Machine-learning estimates, not calculations

formula	space group	system	functional	remark	result
alpha-Al2O3	-	one Na atom in place of a host Al atom and I on the O sublattice on neighbouring sites	ML-HSE06	-	binding energy at E_F = mid-gap 1.71 eV
4H-SiC	-	Sn at a site normally held by Si and F substituting for C side by side	ML-predicted HSE06	-	binding energy with pair and constituents neutral 1.22 eV
BN	F-43m	complex of one F atom in place of a host N atom and Na occupying one B site at nearest-neighbour separation	estimated HSE06	-	reaction energy gain for F_N(+2) + Na_B(-2) → F_N–Na_B(0) 4.92 eV
GaAs	-	mobile interstitial Pd in charge state +1, zinc-blende	ML-r2SCAN	-	activation energy for migration 0.25 eV
beta-Ga2O3	-	extra, interstitial Mn atom beside a H atom at an interstitial site	estimated HSE06	-	defect-pair binding energy for H_i(+1) + Mn_i(+1) → H_i–Mn_i(+2) -0.11 eV
rhombohedral LaAlO3	-	Ga_Al substitutional defect with Cu at a site normally held by La as its nearest neighbour	estimated HSE06	shallow levels aren't counted	depth of the -1/-2 level below the CBM 3.61 eV
zinc-blende InP	F-43m	single Cl atom replacing P and the La_In substitutional defect side by side	estimated HSE06	-	complex binding energy for total charge +1 0.31 eV
beta-Si3N4	P63/m	Ge on Si's site next to interstitial vanadium (V, which isn't a vacancy)	ML-HSE	-	E_bind (positive if bound) for (Ge(Si)–vanadiumᵢ)•• formed from Ge(Si)× + vanadiumᵢ•• 0.05 eV
In2O3	-	+1 state of interstitial As atoms, bixbyite	ML-HSE06	-	migration barrier 1.45 eV
bixbyite Sc2O3	-	Ag on Sc's site next to Ge on Sc's site	surrogate HSE06	-	binding energy (Fermi level at mid-gap) 0.78 eV
HfZrO4	Pc	complex of the Fe interstitial and one In atom in place of a host Hf atom at nearest-neighbour separation, an ordered alloy	estimated HSE06	shallow levels aren't counted	transition level above valence band (+1/0) 2.75 eV
ZrSiO4	I41/amd	Ge in interstitial configuration [+4], zircon-type	ML-predicted HSE06	-	hopping barrier for long-range diffusion 1.03 eV
Si2N2O	Cmc21	Be_Si-V_N pair	estimated HSE06	shallow levels aren't counted	ε(-1/-2) − E_V 5.61 eV
HfSiO4	I41/amd	Se migration by the vacancy mechanism, zircon-type, on O's site, paired with a vacancy of O, charge 0	estimated r2SCAN	-	energy barrier for diffusion (excluding formation) 4.33 eV
polar orthorhombic HfO2	-	Ru_int in the +2 charge state	ML-r2SCAN	-	hopping barrier for long-range diffusion 3.11 eV
C	Fd-3m	nearest-neighbor pair of interstitial Fe and a Ge atom occupying a C site	ML-estimated HSE06	-	E_B (neutral) 0.32 eV
tetragonal SrTiO3	-	first-neighbour pair formed by P at a site normally held by Ti and the Na_Ti substitutional defect	estimated HSE06	shallow levels aren't counted	energy of the 0/-2 transition above the valence band top 1.11 eV
silicon	-	interstitial N, q = 0	estimated r2SCAN	-	migration energy 0.99 eV
zinc-blende GaP	-	Y on Ga's site next to interstitial Be	surrogate HSE06	shallow levels aren't counted	ε(+2/0) referenced to the valence band edge 1.29 eV
NiSi	Pnma	Cl substituting Si and migrating via a Si vacancy, orthorhombic	ML-predicted r2SCAN	-	migration barrier 1.53 eV
monoclinic ZrO2	-	Cl occupying one O site and Ga at a site normally held by O side by side	surrogate HSE06	-	binding energy (positive if they attract) (Fermi level at mid-gap) 0.24 eV
rutile SnO2	-	C on Sn's site next to C on Sn's site	ML-HSE06	-	energy lowering upon pairing, C_Sn(0) + C_Sn(+1) → C_Sn–C_Sn(+1) 1.52 eV
cubic Y2O3	Ia-3	N on O's site next to interstitial vanadium (V, which isn't a vacancy)	ML-HSE06	-	E_bind for N_O⁻ + vanadiumᵢ⁰ -> (N_O–vanadiumᵢ)⁻ (positive means attraction) 0.43 eV
zincite (ZnO)	-	nearest-neighbor pair of S replacing an O atom and Re on the Zn site	ML-predicted HSE06	-	binding energy (positive if they attract) (between neutral defects) 0.03 eV